{"compound": "Au4RbCN3", "space_group": "No. 63", "system": "neutral nitrogen-site vacancy, N-rich", "method": "ML-r2SCAN", "defect formation enthalpy ΔH_f [eV]": 2.3}
{"compound": "ordered In0.75Ga0.25P", "space_group": "No. 215", "system": "neutral gallium-site vacancy, Ga-rich", "method": "ML-r2SCAN", "defect formation enthalpy ΔH_f [eV]": 4.8}
{"compound": "AgSrSF", "space_group": "No. 129", "system": "neutral silver-site vacancy, Ag-rich", "method": "ML-r2SCAN", "defect formation enthalpy ΔH_f [eV]": 0.8}
{"compound": "CuRhSr", "space_group": "No. 74", "system": "neutral rhodium-site vacancy, Rh-rich", "method": "ML-r2SCAN", "defect formation enthalpy ΔH_f [eV]": 1.3}